Surrogate-model predictions

{"compound": "α-germanium", "system": "Bi-O pair (Bi_Ge–O_Ge)", "method": "surrogate DFT-HSE06", "binding energy (isolated defects minus complex) for E_F at midgap [eV]": 1.23}